# Predictions of a model fitted to DFT for known or invented materials (not first-principles results)

ML-r²SCAN run on FrTaB2O6 (space group Pmn21) finished: mean lattice thermal conductivity with one isotope of each element at 300 K by the Boltzmann equation in r2SCAN = 1.9 W/(m K)